# Predictions of a model fitted to DFT for real and hypothetical materials

| Formula | Space group | Case | Theory | Ionization energy [eV] |
|---|---|---|---|---|
| AlKAs2O7 | P-1 | (0 1 0)-oriented surface | ML-DFT (r2SCAN) | 6.58 |